Predictions of a model fitted to DFT for materials that may not exist

We ran ML-HSE06 with spin–orbit coupling on In0.5Al0.5P/Ge on GaAs0.125P0.875(001) (remark: this method failed a lab check) and found that its VBO (In₀.₅Al₀.₅P − Ge) is -1.4 eV.
We ran ML-r2SCAN with hybrid band edges on amorphous B2Ge2O5 on GaN (remark: a learned potential made the glass; this method failed a lab check) and found that its CBO (B₂Ge₂O₅ − GaN) is 2.7 eV.
We ran ML-r2SCAN+rVV10 on an Ir(111) contact to single-layer h-BN and found that its unrelaxed interfacial cleavage energy is 0.4 J m-2.
We ran ML-r2SCAN on titanium containing dissolved sulfur at 400 kelvin and found that its Gibbs energy of GB segregation is -0.5 eV.
We ran ML-r2SCAN, quasi-harmonic to first order on LiLa₂LuSi₂O₈F₂ in #4 and found that its direction-averaged linear expansion coefficient αL(300 K) computed with the r2SCAN functional is 9 ppm/K.
We ran ML-HSE06 with spin–orbit coupling on an Al₀.₉₃₇₅Ga₀.₀₆₂₅As₀.₂₅P₀.₇₅/Al₀.₅Ga₀.₅As₀.₆₂₅Sb₀.₃₇₅ heterostructure on a (001) In₀.₂₅Al₀.₇₅As substrate (remark: this method failed a lab check) and found that its VBO (Al₀.₉₃₇₅Ga₀.₀₆₂₅As₀.₂₅P₀.₇₅ − Al₀.₅Ga₀.₅As₀.₆₂₅Sb₀.₃₇₅) is -0.9 eV.
We ran ML-r2SCAN+rVV10 on a (110) slab of Rb₂Sb₄S₇ in #15 and found that its ionization potential is 4.7 eV.
We ran ML-r2SCAN with HSE06's shift on a-Sb₀.₅₄S₀.₂₆Si₀.₁₃O₀.₀₇ (remark: a learned potential made the glass; this method failed a lab check) and found that its estimated Tauc optical gap is 0.6 eV.
When an In₀.₁₂₅Al₀.₆₈₇₅Ga₀.₁₈₇₅Sb/In₀.₇₅Al₀.₂₅As₀.₃₁₂₅P₀.₆₈₇₅ heterostructure on a (001) GaSb substrate is calculated with ML-HSE06 with spin–orbit coupling (remark: this method failed a lab check), the VBO (In₀.₁₂₅Al₀.₆₈₇₅Ga₀.₁₈₇₅Sb − In₀.₇₅Al₀.₂₅As₀.₃₁₂₅P₀.₆₈₇₅) is 0.6 eV.
We ran ML-r2SCAN+rVV10 on a-Se₀.₄₃Si₀.₂₉S₀.₁₅Sb₀.₁₃ (remark: a learned potential made the glass) and found that its modulus of elasticity in tension is 16 GPa.
When Mg at the In position (Mg_In) in ordered In₀.₅Al₀.₅N in #26 is calculated with an ML model of the study of a defect (r2SCAN, against HSE06's band edges) (remark: further charges may be stable), the mid-gap defect formation energy in the most favourable chemical-potential limit is 0.8 eV.
We ran ML-r2SCAN+rVV10 on Sr8Nd3Zn23CuTe38Se3 in P4mm and found that its shear elastic modulus is 20 GPa.
We ran ML-r2SCAN+D3 on a-Te₀.₆₅As₀.₁₈Se₀.₁₁Si₀.₀₆ (remark: a learned potential made the glass) and found that its estimated E_gap (excl. tail states) is 1.1 eV.
When C₁₂H₁₂CdN₁₂ in #2 is calculated with ML-r2SCAN+rVV10, the mh* is 12 m_e.
We ran ML-HSE06 on a Se antisite on the As site (Se_As) in CuGa₃As₂Se₂ in #115 (remark: further charges may be stable) and found that its ε(+1/0) − Ev is 1.0 eV.
We ran ML-r2SCAN+rVV10 on amorphous tin-hafnium-tellurium (30 at.% Sn, 20 at.% Hf and 50 at.% Te) (remark: a learned potential made the glass) and found that its mass density is 7.0 g/cm³.